Machine-learning estimates for materials that may not exist (not calculations):

In₃AlP₄ (I-42m), Mg_In center
functional: ML-HSE06
remark: further charges may be stable
(0/+) level relative to the valence band maximum: 0.01 eV